# Approximate values from a learned model for real and hypothetical materials (not calculations)

At the ML-r2SCAN level, H solute in Cu at 750 K shows a free energy of grain boundary segregation of -0.2 eV.